Output of a DFT surrogate for possibly hypothetical materials (not first-principles results):

ML-r2SCAN+rVV10 with HSE06 band edges predicts that the monolayer ZrS2/TaS2 interface (remark: this method failed a lab check) has a barrier height Φ_Bn of 1.03 eV.
ML-r2SCAN+rVV10 with HSE06 band edges predicts that the monolayer α-In2Se3 (octahedral In down)/Pd(111) interface (remark: this method failed a lab check) has a barrier height Φ_Bn of -0.20 eV.
ML-r2SCAN+rVV10 with HSE06 band edges predicts that the monolayer HfS2/Al(100) interface (remark: this method failed a lab check) has a barrier height Φ_Bn of 0.31 eV.
ML-r2SCAN+rVV10 with HSE06 band edges predicts that monolayer WSe2 on IrTe2 (remark: this method failed a lab check) has a barrier height Φ_Bn of 1.24 eV.
ML-r2SCAN+rVV10 with HSE06 band edges gives the monolayer WS2/Sb(01-12) interface (remark: this method failed a lab check) a barrier height Φ_Bn of 0.52 eV.
ML-r2SCAN+rVV10 with HSE06 band edges predicts that the monolayer MoSe2/AuIn2(111) interface (remark: this method failed a lab check) has a barrier height Φ_Bn of 0.61 eV.
ML-r2SCAN+rVV10 with HSE06 band edges gives monolayer phosphorene on Ir(111) (remark: this method failed a lab check) a barrier height Φ_Bn of 0.39 eV.
ML-r2SCAN+rVV10 with HSE06 band edges gives the monolayer GeSe/Rh(111) interface (remark: this method failed a lab check) a barrier height Φ_Bn of 0.79 eV.
ML-r2SCAN+rVV10 with HSE06 band edges predicts that the monolayer MoSi2N4/IrO2(110) interface (remark: this method failed a lab check) has a barrier height Φ_Bn of 1.63 eV.
ML-r2SCAN+rVV10 with HSE06 band edges gives the monolayer BiOBr/Cu(100) interface (remark: this method failed a lab check) a barrier height Φ_Bn of -0.51 eV.
ML-r2SCAN+rVV10 with HSE06 band edges gives the monolayer GaS/NiTe2 interface (remark: this method failed a lab check) a barrier height Φ_Bn of 0.98 eV.
ML-r2SCAN+rVV10 with HSE06 band edges predicts that monolayer BiOCl on VN(100) (remark: this method failed a lab check) has a barrier height Φ_Bn of -0.39 eV.
ML-r2SCAN+rVV10 with HSE06 band edges predicts that the monolayer MoS2/Tl(0001) interface (remark: this method failed a lab check) has a barrier height Φ_Bn of 0.22 eV.
ML-r2SCAN+rVV10 with HSE06 band edges predicts that the monolayer MoSe2/NbC(100) interface (remark: this method failed a lab check) has a barrier height Φ_Bn of 0.30 eV.
ML-r2SCAN+rVV10 with HSE06 band edges gives the monolayer BiOBr/TiC(100) interface (remark: this method failed a lab check) a barrier height Φ_Bn of -0.20 eV.
ML-r2SCAN+rVV10 with HSE06 band edges gives the monolayer PtSe2/Rh(100) interface (remark: this method failed a lab check) a barrier height Φ_Bn of 1.12 eV.
ML-r2SCAN+rVV10 with HSE06 band edges gives the monolayer WSi2N4/TiSe2 interface (remark: this method failed a lab check) a barrier height Φ_Bn of 2.32 eV.
ML-r2SCAN+rVV10 with HSE06 band edges gives the monolayer MoS2/Sb(01-12) interface (remark: this method failed a lab check) a barrier height Φ_Bn of 0.33 eV.
ML-r2SCAN+rVV10 with HSE06 band edges predicts that the monolayer MoS2/VSe2 interface (remark: this method failed a lab check) has a barrier height Φ_Bn of 0.99 eV.
ML-r2SCAN+rVV10 with HSE06 band edges gives the monolayer SnSe2/Ti2CCl2 interface (remark: this method failed a lab check) a barrier height Φ_Bn of 0.20 eV.
ML-r2SCAN+rVV10 with HSE06 band edges gives the monolayer WSSe (S side down)/Au(110) interface (remark: this method failed a lab check) a barrier height Φ_Bn of 0.48 eV.
ML-r2SCAN+rVV10 with HSE06 band edges gives monolayer Bi2Te3 on Bi(0001) (remark: this method failed a lab check) a barrier height Φ_Bn of -0.73 eV.
ML-r2SCAN+rVV10 with HSE06 band edges gives the monolayer ZrNCl/Cd(10-10) interface (remark: this method failed a lab check) a barrier height Φ_Bn of 0.16 eV.
ML-r2SCAN+rVV10 with HSE06 band edges gives the monolayer WSSe (S side down)/TaC(100) interface (remark: this method failed a lab check) a barrier height Φ_Bn of 0.19 eV.
ML-r2SCAN+rVV10 with HSE06 band edges predicts that the monolayer PdS2/HfN(100) interface (remark: this method failed a lab check) has a barrier height Φ_Bn of 0.96 eV.
ML-r2SCAN+rVV10 with HSE06 band edges predicts that the monolayer HfSe2/NbS2 interface (remark: this method failed a lab check) has a barrier height Φ_Bn of 1.19 eV.
ML-r2SCAN+rVV10 with HSE06 band edges gives the monolayer BiOBr/Bi(01-12) interface (remark: this method failed a lab check) a barrier height Φ_Bn of -0.34 eV.
ML-r2SCAN+rVV10 with HSE06 band edges gives the monolayer WSSe (S side down)/Ru(10-11) interface (remark: this method failed a lab check) a barrier height Φ_Bn of 0.74 eV.
ML-r2SCAN+rVV10 with HSE06 band edges predicts that the monolayer TiS3/Ti2CCl2 interface (remark: this method failed a lab check) has a barrier height Φ_Bn of 0.33 eV.
ML-r2SCAN+rVV10 with HSE06 band edges predicts that the monolayer PdSe2/MoSi2(110) interface (remark: this method failed a lab check) has a barrier height Φ_Bn of 0.82 eV.
ML-r2SCAN+rVV10 with HSE06 band edges predicts that the monolayer HfS2/Ru(0001) interface (remark: this method failed a lab check) has a barrier height Φ_Bn of 0.41 eV.
ML-r2SCAN+rVV10 with HSE06 band edges predicts that monolayer SnS2 on TiN(110) (remark: this method failed a lab check) has a barrier height Φ_Bn of 0.42 eV.